Output of a DFT surrogate for possibly hypothetical materials (not calculations):

* MgPtPb$_{2}$Br$_{9}$ [P-3]: ML-r2SCAN+rVV10 average electron effective mass 4.3 m_e
* La$_{6}$WO$_{12}$ [R-3], Zr incorporated on the La sublattice, Δμ at the growth limit of lowest defect ΔH$_{f}$: ML-r2SCAN with HSE06 band edges (remark: further charges may be stable) defect formation energy at mid-gap -0.29 eV
* P$_{5}$W$_{3}$O$_{20}$ [P-1]: ML-r2SCAN+U compression modulus 54 GPa
* BaNa$_{2}$PdF$_{6}$ [C2/m]: ML-r2SCAN hole effective mass m$_{p}$* 18.0 m_e